Estimated by a model fitted to DFT

Compound; Symmetry; System; Functional; Migration barrier [eV]
α-quartz O2Si; No. 154; bromine diffusing interstitially, 1- charge state; ML-predicted HSE06 hybrid DFT; 0.21
hexagonal La2O3; No. 164; palladium diffusing interstitially, neutral charge state; estimated r2SCAN meta-GGA; 0.68
ZnSe; F-43m; Br migration by the interstitial mechanism, zinc-blende, charge -1; estimated HSE06 hybrid DFT; 0.78
zinc-blende SZn; No. 216; palladium diffusing interstitially, 2+ charge state; ML-r2SCAN meta-GGA; 0.69
zinc-blende CdTe; No. 216; diffusion of cadmium-site tungsten via cadmium vacancies, 2- charge state; estimated HSE06 hybrid DFT; 1.59
ZrO2; P42/nmc; As migration by the vacancy mechanism, tetragonal, on O's site, paired with a vacancy of O, charge -1; ML-predicted r2SCAN meta-GGA; 3.56
fcc Ag; No. 225; diffusion of silver-site phosphorus via silver vacancies; surrogate r2SCAN meta-GGA; 0.53
zinc-blende AlAs; No. 216; diffusion of arsenic-site carbon via arsenic vacancies, 2+ charge state; ML-estimated r2SCAN meta-GGA; 2.35
rock-salt CTa; No. 225; diffusion of carbon-site lanthanum via carbon vacancies; ML-predicted r2SCAN meta-GGA; 4.69
polar orthorhombic HfO2; No. 29; diffusion of oxygen-site arsenic via oxygen vacancies, 1- charge state; surrogate r2SCAN meta-GGA; 3
diamond-cubic C; No. 227; iron diffusing interstitially, 2+ charge state; surrogate r2SCAN meta-GGA; 2.18
bixbyite O3Sc2; No. 206; antimony diffusing interstitially, 1+ charge state; ML-predicted r2SCAN meta-GGA; 1.31
SiC; P63mc; Ta migration by the vacancy mechanism, 4H, on Si's site, paired with a vacancy of Si, charge +1; ML-predicted HSE06 hybrid DFT; 6.17
zinc-blende GaSb; No. 216; diffusion of gallium-site nickel via gallium vacancies, 1- charge state; ML-estimated HSE06 hybrid DFT; 1.38